Estimates, from a fitted model

For each compound: ML-estimated band gap [electronvolts]; ML-estimated volume per atom [Å³]; ML-estimated bulk modulus B [GPa]
K₀.₉₅Rb₀.₀₅CuCl₃ is 2.2 24 18.1
TlHoS₂ is 2.0 26 49.4
R3m ClCS₀.₄Se₀.₆N is 3.1 20 11.0
Ga₁.₉₆Cu₀.₀₄S₂.₉ is 2.8 21 48.4
LaRhSe₃ is 0.61 22 85
In2C1.8Zr1.2N6 is 2.9 13.8 107
Rb2TiSi2.99Ge0.01O9 is 4.2 13.9 79
CuLa₃S₇Sn is 2.3 23 59
Ca₂CuO₂I₂ is 1.9 22 39.1
NaSrYTe₃ is 2.3 32 31.8
Cu₀.₅₃Fe₀.₅₄Sb₀.₇Cr₁.₃₅Se₄ is 0.50 21 57
Fe₀.₈Ca₀.₂AsS is 0.37 16.8 84
YbBi0.06Sb1.94S4 is 1.1 24 39.0
AsSeS is 1.9 25 14.6
NbAgS₃ is 0.8 18.6 86
RbNa₂NiCl₅ is 3.0 25 19.8
SmCrSeO₆ is 2.9 12.1 146
GeI₁.₉₆S₀.₀₄ is 2.3 36 18.5
Rb12Si2Ge3SeS15 is 2.9 30 19.3
Sm₂CuPdO₆ is 1.4 12.1 159
Pnma Gd₀.₉₈Eu₀.₀₀₉₅Sr₀.₀₀₀₅Sm₀.₀₁AlO₃ is 7.1 10.4 198
CuHgAs₃O₆ is 2.2 15.2 37.5
N₂AgAs is 2.3 12.8 131
La₄Ge₂.₂₅Si₀.₇₅S₆O₆ is 3.6 18.7 76